Estimates for ideal, clean interfaces

ML-estimated r2SCAN+rVV10 gives Pm-3m Fe4N(111) on Pnma SrZnO2(001) (remark: this method failed a lab check: work of separation) a work of separation of 2.2 J/m².
ML-estimated r2SCAN+rVV10 gives trigonal GaAsO4(0001)/rhombohedral Ba3As2O8(0001) a work of separation of 1.21 J/m².
ML-estimated r2SCAN+rVV10 gives cubic LaZn(110)/hexagonal Nb3S4(10-10) a work of separation of 1.83 J/m².
ML-estimated r2SCAN+rVV10 gives Pm-3m Ti3InN(111) on P63/mmc Tc(0001) a work of separation of 4.7 J/m².
ML-estimated r2SCAN+rVV10 predicts that R-3m MoB2(10-11) on P63/mmc Mo2GaC(10-12) has a work of separation of 4.33 J/m².
ML-estimated r2SCAN+rVV10 gives rhombohedral Bi4Se3(0001)/orthorhombic AuSn4(001) a work of separation of 0.49 J/m².
ML-estimated r2SCAN+rVV10 predicts that rhombohedral RbTmS2(10-14)/orthorhombic Ge2ON2(110) has a work of separation of 1.09 J/m².
ML-estimated r2SCAN+rVV10 predicts that Fm-3m SnF3(111) on P63/mmc LiO(0001) has a work of separation of 1.11 J/m².
ML-estimated r2SCAN+rVV10 gives P63/mmc Ti2AlN(10-10) on R-3m PtCoO2(01-12) a work of separation of 2.11 J/m².
ML-estimated r2SCAN+rVV10 gives B2 TbMg(111)/trigonal CaMg2Sb2(0001) (remark: this method failed a lab check: work of separation) a work of separation of 1.38 J/m².
ML-estimated r2SCAN+rVV10 gives rock-salt HoN(100)/hexagonal CdS(11-20) a work of separation of 0.78 J/m².
ML-estimated r2SCAN+rVV10 gives cubic SrO(100)/orthorhombic InSbS3(001) a work of separation of 0.46 J/m².
ML-estimated r2SCAN+rVV10 gives trigonal BaMg2Sb2(0001)/β-PbF2(111) a work of separation of 0.9 J/m².
ML-estimated r2SCAN+rVV10 gives fcc Rh(111)/cubic MgAl2O4(100) (remark: this method failed a lab check: work of separation) a work of separation of 1.56 J/m².
ML-estimated r2SCAN+rVV10 gives hexagonal YGa2(11-20)/cubic YH2(111) a work of separation of 1.7 J/m².
ML-estimated r2SCAN+rVV10 gives tetragonal NbPd3(001)/marcasite-type CuSe2(010) a work of separation of 3.01 J/m².
ML-estimated r2SCAN+rVV10 predicts that hexagonal Zr(10-11)/cubic TaC(100) has a work of separation of 3.82 J/m².
ML-estimated r2SCAN+rVV10 gives hexagonal Mo2GaC(0001)/monoclinic Ta6S(10-1) a work of separation of 4.71 J/m².
ML-estimated r2SCAN+rVV10 predicts that zircon-type TaBO4(100)/antifluorite Li2O(111) has a work of separation of 1.53 J/m².
ML-estimated r2SCAN+rVV10 predicts that trigonal Ni2In3(10-10)/tetragonal GeO2(101) (remark: this method failed a lab check: work of separation) has a work of separation of 1.46 J/m².
ML-estimated r2SCAN+rVV10 predicts that hexagonal Pt2B(0001)/hexagonal Si3N4(10-10) (remark: this method failed a lab check: work of separation) has a work of separation of 2.49 J/m².
ML-estimated r2SCAN+rVV10 predicts that Re(0001) on SrF2(110) (fluorite structure) (remark: this method failed a lab check: a work of adhesion's change between two substrates) has a work of separation of 0.43 J/m².
ML-estimated r2SCAN+rVV10 gives cubic LaMg(100)/rhombohedral Ti8C5(01-12) a work of separation of 1.83 J/m².
ML-estimated r2SCAN+rVV10 predicts that P4/mmm BaNb4O6(001) on P4/mmm MnPt(001) has a work of separation of 2.62 J/m².